Zr5B6 [Cmmm] by ML-r2SCAN -> intrinsic resistivity at 300 K 21.6 micro-ohm cm
V(110) on InTaO₄(010) by ML-r2SCAN+rVV10 with HSE06 band edges -> Schottky barrier height for electrons 1.08 eV
amorphous Ti83Si13Ta4 oxide by ML-r2SCAN (remark: a learned potential made the glass) -> estimated band gap (tail states included) 2.82 eV
Y₂W₂O₉ [P1̄] by ML-G0W0 with spin-orbit coupling -> estimated E_g 4.90 eV
ScTi2O4 [Cmmm] by ML-r2SCAN -> E_f -3.23 eV per atom
ordered ZnSe₀.₈₇₅S₀.₁₂₅ [F4̄3m], P_S, in the growth that favours it most by ML-r2SCAN with HSE06 band edges (remark: further charges may be stable) -> formation energy for E_F in the middle of the band gap 0.30 eV
MnFe₇ [Fm3̄m], V_Fe migration, path: the easiest by ML-r2SCAN on a learned potential's paths -> E_mig 0.71 eV
Pb₂ZrTiS₆ [P4mm], V_S by ML-HSE06 (remark: further charges may be stable) -> trap level E_t − E_v (+/0) 1.39 eV
Cr₂Sb₃IrS₉ [C2/m] by ML-r2SCAN+rVV10 -> estimated E_g 0.59 eV
β-(AlₓGa₁₋ₓ)₂O₃ (x = 0.625)/β-Al₀.₅In₀.₂₅Ga₁.₂₅O₃ heterojunction on a (010) β-Al₀.₇₅Ga₁.₂₅O₃ substrate by an ML model of a dielectric-dependent hybrid + spin-orbit coupling (remark: this method failed a lab check) -> valence band discontinuity ΔE_v (positive if higher in β-Al₁.₂₅Ga₀.₇₅O₃) -0.20 eV
AlₓGa₁₋ₓSb (x = 0.1875)/GaAs₁₋ₓSbₓ (x = 0.9375) heterojunction on a (001) In₀.₃₁₂₅Ga₀.₆₈₇₅Sb substrate by ML-HSE06 + spin-orbit coupling (remark: this method failed a lab check) -> conduction band discontinuity ΔE_c (positive if higher in GaAs₀.₀₆₂₅Sb₀.₉₃₇₅) -0.23 eV
VN(100)/ML HfS₂ junction by ML-r2SCAN+rVV10 -> unrelaxed W_sep 0.75 J/m²
Ca₂MnH₆ [P3̄m1] by ML-r2SCAN -> effective mass of a hole (m*_h) 11.9 m_e
emplectite BiCuS₂(001) on a cubic BaSnO₃(110) substrate, lattice match 4 by ML-r2SCAN+rVV10 with HSE06 band edges -> valence band discontinuity ΔE_v (positive if higher in BiCuS₂) 2.10 eV
UZrAs2 [R-3m], (10-14) surface by ML-LDA -> vacuum work function 3.73 eV
In₀.₅Al₀.₅As₀.₈₁₂₅Sb₀.₁₈₇₅/Al₀.₇₅Ga₀.₂₅As₀.₅₆₂₅P₀.₄₃₇₅ heterojunction on a (001) GaAs substrate by ML-HSE06 + spin-orbit coupling (remark: this method failed a lab check) -> conduction band discontinuity ΔE_c (positive if higher in Al₀.₇₅Ga₀.₂₅As₀.₅₆₂₅P₀.₄₃₇₅) -0.02 eV